Surrogate-model predictions

Crystal; Theory; Remark; Work of separation [J/m²]
TbMg(110) [Pm-3m]/Bi2In4S9(001) [P21/m] interface; surrogate r²SCAN+rVV10; this method failed a lab check: work of separation; 2.54
AlGaN2(100) [Pmc21] [wurtzite (11-20)]/Sr2Sn(100) [Pnma] interface; surrogate r²SCAN+rVV10; -; 1.25
HfW2(110) [Fd-3m]/V5Si3(110) [I4/mcm] interface; surrogate r²SCAN+rVV10; -; 5.29
Co2MnSi(111) [Fm-3m]/CoSi2(110) [Fm-3m] interface; surrogate r²SCAN+rVV10; -; 4.47